ML-r2SCAN predicts that a MgIrSi(1 0 1) slab (Pnma) has a work function of 3.80 eV.

ML-r2SCAN with HSE06 band edges gives GaAs (100) covered by ZrVSi (remark: this method failed a lab check) an electron injection barrier of 0.54 eV.

ML-r2SCAN predicts that Sb2ZrTl (Fm-3m) has an electrical resistivity at 300 K of 35.7 uOhm cm.

an ML model of the study of adsorption in HSE06 (starting from r2SCAN's structures) predicts that a Zr4FeGeO11(1 0 0) slab (F-43m) has an OH adsorption energy (HSE06) of -0.38 eV.

ML-r2SCAN+U gives Tl2Ti2GeRuO10 (Pna2_1) a formation energy of -2.06 eV/atom.

ML-HSE06, on the structure from r2SCAN+rVV10 gives HfSnSe3 (R3c) an optical dielectric constant ε_∞ calculated with HSE06 of 11.1.

ML-r2SCAN, quasi-harmonic to first order predicts that Y4V4CrCo5Ru2 (P-62m) has a mean linear thermal expansion coefficient at 300 K from r2SCAN of 9.6 ppm/K.

ML-HSE06 gives the (1 1 1) face of BiMg2O2(AsO4) (Cmcm) (from the bulk band edges) a valence band maximum below the vacuum level of 7.58 eV.

ML-r2SCAN predicts that Zr3Co2Ir3 (P-62m) has a bulk modulus K of 200 GPa.

ML-r2SCAN+rVV10 gives NaCaSnCl5 (Cm) an effective mass of a hole (m*_h) of 1.05 m_e.

ML-GW (G₀W₀@r2SCAN) predicts that Gd32O47S (C2) has an estimated E_g of 5.20 eV.

ML-r2SCAN gives Ba12Si2Pd3Au3 (Pm-3m) an estimated E_g of 0.00 eV.

ML-r2SCAN+rVV10 predicts that paired N-on-O and O-on-N antisites in P4H8N2O3 (P-6) (charge: 0) has an antisite pair formation energy (nearby sites) of 0.94 eV.

ML-r2SCAN+rVV10 gives hafnium barium silicon oxide glass (Hf0.53Ba0.24Si0.23O1.76) (remark: a learned potential made the glass) a Young's modulus E of 84 GPa.

ML-r2SCAN with hybrid band edges predicts that a 1L MoS2 channel with an a-Be0.8Si0.2O1.2 dielectric (remark: a learned potential made the glass; this method failed a lab check) has a conduction band offset (Be0.8Si0.2O1.2 relative to MoS2) of 3.46 eV.

ML-r2SCAN predicts that K2PbP2O7 (P-1) has an electron effective mass of 1.39 m_e.

ML-r2SCAN predicts that Sr2EuTaO6 (P2_1/c) (for T = 300 K) has an isotopically pure κ_ph of 2.70 W/m-K.

ML-HSE06 gives Ta22.2Ga10.5O59.2N8.1 glass (remark: a learned potential made the glass) an estimated energy gap including band tails of 3.94 eV.

ML-HSE06 predicts that Ba8Hf3Ge5O24 (Pm-3m) has an estimated E_g of 3.99 eV.

ML-r2SCAN gives the (2 0 1) face of SnVO(PO4) (P-1) a surface formation energy of 0.63 J/m2.

ML-r2SCAN gives Ti2Sn3Pb4O18 (P4/nmm) a shear modulus G of 79 GPa.

ML-HSE06 gives substitutional Co on the Se site (CoSe) in ordered CdTe0.25Se0.75 (Pmm2) (remark: further charges may be stable) a trap level E_t − E_v (1+/0) of 0.54 eV.

ML-HSE06 + SOC predicts that the GaPSb (Sb fraction 0.625)/HgZnSe (Hg fraction 0.3125) heterojunction on a (001) GaAs substrate (remark: this method failed a lab check) has a conduction band lineup (Hg0.3125Zn0.6875Se measured from GaP0.375Sb0.625) of -0.74 eV.

an ML model of a dielectric-dependent hybrid + SOC gives the β-(In0.125Ga0.875)2O3/β-Al0.75In0.5Ga0.75O3 heterojunction on a (010) β-Al1.25In0.25Ga0.5O3 substrate (remark: this method failed a lab check) a conduction band lineup (β-Al0.75In0.5Ga0.75O3 measured from β-In0.25Ga1.75O3) of 0.18 eV.

ML-r2SCAN gives H and Sb on each other's sites in H2Sb (P4/nmm) (charge: 0) an antisite pair formation energy (nearby sites) of 1.82 eV.

ML-PBEsol, from the Fermi surface gives Ca2Ni2Ge (Fdd2) an average plasma frequency of 2.15 eV.

ML-r2SCAN gives Cd2SeTe (001) covered by Ag3Sb an interface energy per unit area of 0.44 J/m2.

ML-r2SCAN predicts that the (001) surface of VFe2Zn (P4/mmm) has an E_ad of H using r²SCAN of -0.65 eV.

ML-r2SCAN+rVV10 gives Sr3SiO (100)/Mg2GeO4 (110) (remark: this method failed a lab check) a work of separation W_sep of 2.39 J/m2.

an ML model of a dielectric-dependent hybrid + SOC predicts that the β-AlGaO3/β-Al1.5In0.25Ga0.25O3 heterojunction on a (010) β-Al0.75In0.25GaO3 substrate (remark: this method failed a lab check) has a conduction band lineup (β-Al1.5In0.25Ga0.25O3 measured from β-AlGaO3) of -0.13 eV.

ML-r2SCAN gives SnAs4S8 (F-43m) an ε_s of 35.7.

ML-r2SCAN gives Si23.9Mg14.2Ti2.4O44.6N14.9 glass (remark: a learned potential made the glass) a formation energy per atom (ΔE_f) of -2.43 eV/atom.